crystal	space group	case	functional	remark	result
BiSCl	#62	-	ML-HSE06	-	estimated bandgap energy 2.80 eV
Rb4(O2)3	Fdd2	(010) surface	ML-PBEsol	-	E_surf 0.16 J m⁻²
CrAg7	Fm-3m	-	ML-r²SCAN	-	bulk modulus B0 103 GPa
CoTi4I3	#38	-	ML-r²SCAN	-	bulk modulus B0 25.9 GPa
Ba3Al3As5	#167	point defect Mg_Al, under the most favorable growth conditions for the defect	ML-r2SCAN+rVV10 with HSE06 band edges	further charges may be stable	E_form (EF at midgap) -0.03 eV
Ru	P63/mmc	dilute Sb solute	ML-r²SCAN	-	solution energy E_sol (elemental solute reference) 1.01 eV
orthorhombic Sr3GeO(100)/cubic GaAs(110)	-	-	ML-r2SCAN+rVV10 with HSE06 band edges	-	band offset VBM(Sr3GeO) − VBM(GaAs) 0.65 eV
a-Ga38In24Se38	-	-	ML-r2SCAN with HSE06's shift	a learned potential made the glass; this method failed a lab check	estimated Tauc gap energy ET 0.70 eV
a-(GeO2)0.851(Bi2O3)0.126(Al2O3)0.023	-	-	ML-r2SCAN+rVV10	a learned potential made the glass	density ρ 4.95 g/cm3
Ta2MoWSO14	#99	-	ML-r2SCAN+rVV10	-	effective mass of electrons 0.71 m_e
6H-SiC(000-1)–PdTe interface	-	-	ML-r2SCAN with HSE06 band edges	this method failed a lab check	Schottky barrier Φn 1.41 eV
SrSc2S4	Pnma	Au on Sc's site, in the growth that favours it most	ML-r2SCAN with HSE06 band edges	further charges may be stable	E_form (EF at midgap) 1.35 eV
UAt3Pb2Cl17	#12	-	ML-r2SCAN+rVV10	-	effective mass of electrons 21.2 m_e
Ba6Zn5O15	#4	-	ML-r2SCAN+U	-	hole eff. mass 11.2 m_e
MgSb2Se2S2	#12	point defect F_S, under the most favorable growth conditions for the defect	ML-r2SCAN+rVV10 with HSE06 band edges	further charges may be stable	E_form (EF at midgap) 1.06 eV
face-centered cubic Pt	-	dilute Mo dopant	ML-r²SCAN	-	solution energy E_sol (elemental solute reference) -1.81 eV
a-(TiO2)0.489(HfO2)0.4(Al2O3)0.111	-	-	ML-r2SCAN+rVV10	a learned potential made the glass	Young modulus 139 GPa
LuFe2Co	#166	-	ML-r²SCAN	-	bulk modulus B0 126 GPa
PdTiFe4	F-43m	Pd and Ti on each other's sites, charge: 0	ML-r²SCAN	-	close anti-site pair energy 0.47 eV
KBaAlWO6 (10-10)	#186	-	ML-r²SCAN	-	IP 4.66 eV
BeAg4HgGe2S8	#121	-	ML-r²SCAN	-	ε(0) 11.1
Sr4Mg3Cu2	#12	-	ML-r²SCAN	-	bulk modulus B0 22.0 GPa
PoTeN2O2	#8	-	ML-r2SCAN+rVV10	-	estimated bandgap energy 1.53 eV
YHf5In3Co12	Pm	(10-1) surface	ML-r²SCAN	-	electron work function 3.80 eV